Surrogate-model predictions

Im-3m Mo(110) on Pnnm OsSb2(010) by surrogate r2SCAN+rVV10 (remark: this method failed a lab check: work of separation) -> work per unit area to separate the interface into two free surfaces 3.1 J/m²
ZrIr3(100) [Pm-3m] with a Pd3Sn(100) [Pm-3m] overlayer by surrogate r2SCAN+rVV10 -> work per unit area to separate the interface into two free surfaces 5.3 J/m²
BeTe(111)B [F-43m] with a ZrRu(111) [Pm-3m] overlayer by surrogate r2SCAN+rVV10 (remark: this method failed a lab check: work of separation) -> work per unit area to separate the interface into two free surfaces 2.7 J/m²
CuAu3(100) [Pm-3m] with an Au(111) [Fm-3m] overlayer by surrogate r2SCAN+rVV10 -> work per unit area to separate the interface into two free surfaces 2.6 J/m²